Estimated by a model fitted to DFT

With ML-r2SCAN+rVV10, we obtain for the body-centered tetragonal In (001)/wurtzite-stannite Cu$_{2}$MgSiSe$_{4}$ (010) interface (remark: this method failed a lab check: work of separation) a work of separation of 0.45 J/m².
Calculations on I-4 InPS4(100) on P-3m1 La2O2Se(0001) with ML-r2SCAN+rVV10 yield a work of separation of 0.34 J/m².
Calculations on the cubic LaNi$_{2}$ (100)/NaCl-type NdTe (100) interface with ML-r2SCAN+rVV10 yield a work of separation of 1.64 J/m².
Calculations on F-43m InP(100) on Amm2 KNbO3(100) with ML-r2SCAN+rVV10 yield a work of separation of 0.68 J/m².
Calculations on Pm-3m YbHg(111) on P6/mmm MgB2(10-11) with ML-r2SCAN+rVV10 yield a work of separation of 2.01 J/m².
Calculations on the orthorhombic TaVO$_{5}$ (010)/trigonal CaZn$_{2}$P$_{2}$ (0001) interface with ML-r2SCAN+rVV10 yield a work of separation of 0.58 J/m².
Calculations on the rock-salt HgPo (110)/tetragonal Nb$_{5}$Te$_{4}$ (100) interface with ML-r2SCAN+rVV10 yield a work of separation of 0.82 J/m².
With ML-r2SCAN+rVV10, we obtain for the C15 YRh$_{2}$ (100)/B2 TbMg (100) interface a work of separation of 3.61 J/m².
With ML-r2SCAN+rVV10, we obtain for the orthorhombic Cu$_{2}$GeTe$_{3}$ (121)/cubic AlSb (110) interface (remark: this method failed a lab check: work of separation) a work of separation of 0.76 J/m².
Calculations on the trigonal GaPO$_{4}$ (10$\bar{1}$2)/layered antiperovskite Na$_{4}$OI$_{2}$ (001) interface with ML-r2SCAN+rVV10 yield a work of separation of 0.61 J/m².
Calculations on the orthorhombic Ti$_{3}$B$_{4}$ (001)/cubic TiRu (110) interface with ML-r2SCAN+rVV10 yield a work of separation of 3.75 J/m².
Calculations on Rh(111) on NbO(110) (niobium monoxide structure) with ML-r2SCAN+rVV10 (remark: this method has passed no lab check, and failed one on pairs that react) yield a work of separation of 3.78 J/m².
Calculations on the cubic NbO (100)/1T-PtTe$_{2}$ (0001) interface with ML-r2SCAN+rVV10 yield a work of separation of 1.58 J/m².
With ML-r2SCAN+rVV10, we obtain for the tetragonal Ni$_{2}$B (101)/tetragonal SnO$_{2}$ (100) interface (remark: this method failed a lab check: work of separation) a work of separation of 2.08 J/m².
With ML-r2SCAN+rVV10, we obtain for the trigonal Sm$_{2}$O$_{2}$S (0001)/tetragonal Cu$_{2}$S (102) interface a work of separation of 0.75 J/m².
Calculations on Cmcm BaPd(010) on P42/mnm TiO2(100) with ML-r2SCAN+rVV10 (remark: this method failed a lab check: work of separation) yield a work of separation of 1.22 J/m².
Calculations on the tetragonal GeO$_{2}$ (100)/orthorhombic perovskite NaMgF$_{3}$ (010) interface with ML-r2SCAN+rVV10 yield a work of separation of 0.39 J/m².
Calculations on the monoclinic Pt$_{6}$Si$_{5}$ (001)/rhombohedral CaSnF$_{6}$ (01$\bar{1}$2) interface with ML-r2SCAN+rVV10 (remark: this method failed a lab check: work of separation) yield a work of separation of 0.59 J/m².
Calculations on the orthorhombic Ni$_{2}$Ge (001)/columbite MgNb$_{2}$O$_{6}$ (100) interface with ML-r2SCAN+rVV10 (remark: this method failed a lab check: work of separation) yield a work of separation of 1.41 J/m².
With ML-r2SCAN+rVV10, we obtain for the orthorhombic ZrGeTe$_{4}$ (010)/orthorhombic Sb$_{2}$Se$_{3}$ (100) interface a work of separation of 0.32 J/m².
With ML-r2SCAN+rVV10, we obtain for the trigonal Co$_{2}$AlSi$_{2}$ (0001)/cubic ZrRh$_{3}$ (100) interface a work of separation of 4.62 J/m².
With ML-r2SCAN+rVV10, we obtain for the tetragonal MnAl (201)/cubic Cu$_{3}$TaSe$_{4}$ (110) interface (remark: this method failed a lab check: work of separation) a work of separation of 1.47 J/m².
Calculations on the orthorhombic Ba$_{2}$ZnBi$_{2}$ (011)/orthorhombic MoO$_{3}$ (100) interface with ML-r2SCAN+rVV10 yield a work of separation of 1.57 J/m².
Calculations on CoAl(110) on Nb2O5(100) (B-type pentoxide structure) with ML-r2SCAN+rVV10 (remark: this method failed a lab check: a work of adhesion's change between two substrates) yield a work of separation of 1.25 J/m².
With ML-r2SCAN+rVV10, we obtain for the orthorhombic Y$_{3}$TaO$_{7}$ (100)/tetragonal ZrO$_{2}$ (100) interface a work of separation of 2.25 J/m².
With ML-r2SCAN+rVV10, we obtain for P63/mcm Zr5Si3(10-10) on Fm-3m SrF2(110) (remark: this method failed a lab check: work of separation) a work of separation of 1.14 J/m².
Calculations on the cubic Pd$_{3}$Sn (110)/chalcopyrite CaGeN$_{2}$ (001) interface with ML-r2SCAN+rVV10 (remark: this method failed a lab check: work of separation) yield a work of separation of 2.16 J/m².
With ML-r2SCAN+rVV10, we obtain for the monoclinic Pd$_{7}$Se$_{2}$ (001)/sulvanite-type Cu$_{3}$VSe$_{4}$ (100) interface (remark: this method failed a lab check: work of separation) a work of separation of 1.43 J/m².
Calculations on the AlB2-type ThNi$_{2}$ (10$\bar{1}$0)/TiSi$_{2}$ (021) [Cmcm] interface with ML-r2SCAN+rVV10 yield a work of separation of 4.55 J/m².
Calculations on the cubic LuMg (111)/hexagonal NiAs (10$\bar{1}$0) interface with ML-r2SCAN+rVV10 yield a work of separation of 3.54 J/m².
Calculations on the CsCl-type TbZn (110)/monoclinic ScNbO$_{4}$ (010) interface with ML-r2SCAN+rVV10 (remark: this method failed a lab check: work of separation) yield a work of separation of 1.64 J/m².
With ML-r2SCAN+rVV10, we obtain for the Ruddlesden-Popper Ba$_{2}$ZrS$_{4}$ (110)/hexagonal GaN (10$\bar{1}$0) interface a work of separation of 0.89 J/m².